Estimated by a model fitted to DFT

crystal & space group & system & functional & remark & result \\
\hline
theta-aluminium oxide & - & Ge_Al-V_Al & estimated HSE06 & shallow levels aren't counted & transition level above valence band (+2/+1) 0.05 eV \\
monoclinic hafnium dioxide & #14 & Br_O-Hᵢ & ML-estimated HSE06 & shallow levels aren't counted & transition level above valence band (0/-2) 5.39 eV \\
cubic scandium(III) oxide & - & Al_Sc-C_Sc & surrogate HSE06 & shallow levels aren't counted & transition level above valence band (+1/-1) 4.26 eV \\
cubic indium(III) phosphide & #216 & Cu_In-Fe_In & surrogate HSE06 & shallow levels aren't counted & transition level above valence band (+1/0) 0.01 eV \\
HfZrO4 & Pc & As on Zr's site next to Ti on Zr's site, an ordered alloy & ML-estimated HSE06 & shallow levels aren't counted & transition level above valence band (+2/+1) 0.51 eV \\
fluorite cerium(IV) oxide & - & defect pair of nickel in an interstitial position and vanadium in an interstitial position & ML-estimated HSE06 & shallow levels aren't counted & transition level above valence band (+6/+5) 0.83 eV \\
rutile stannic oxide & - & P_O-Fᵢ & ML-estimated HSE06 & shallow levels aren't counted & transition level above valence band (0/-1) 2.64 eV \\
zinc-blende gallium(III) antimonide & #216 & P_Ga-Feᵢ & ML-HSE06 & shallow levels aren't counted & transition level above valence band (+1/0) 0.3 eV \\
wurtzite gallium(III) nitride & - & Mo_Ga-Y_Ga & ML-predicted HSE06 & shallow levels aren't counted & transition level above valence band (+3/+2) 0.81 eV \\
alpha-quartz silicon dioxide & - & Br_O-Liᵢ & ML-HSE06 & shallow levels aren't counted & transition level above valence band (0/-2) 7.55 eV \\
h-BN & P63/mmc & B on N's site next to interstitial Cr & surrogate HSE06 & shallow levels aren't counted & transition level above valence band (0/-1) 4.59 eV \\
beta-Si3N4 & P63/m & Mg on Si's site next to Sn on Si's site & ML-HSE06 & shallow levels aren't counted & transition level above valence band (-1/-2) 1.56 eV \\